Ta2O5–SiO2–TiO2 glass (29 mol% Ta2O5, 40 mol% SiO2, 31 mol% TiO2) / an ML model of a learned potential / mass density (ρ): 4.72 g/cm³
AgSnSiP3 in Cc, no. 9 / ML-r2SCAN / ΔH_f: -0.08 eV atom⁻¹
LaY0.25Al0.75O3/Sr0.5Ba0.5GeO3 heterostructure, coherently strained to (001)-oriented SrTiO3 / an ML model of a dielectric-dependent hybrid with spin–orbit coupling (remark: this method failed a lab check) / conduction band offset E_c(Ba0.5Sr0.5GeO3) − E_c(LaAl0.75Y0.25O3): -4.04 eV
SnO2(100) [P4_2/mnm]/SrN2O6(110) [Pa-3] heterostructure / ML-r2SCAN+rVV10 with HSE06 band edges / valence band offset E_v(SnO2) − E_v(SrN2O6): 0.90 eV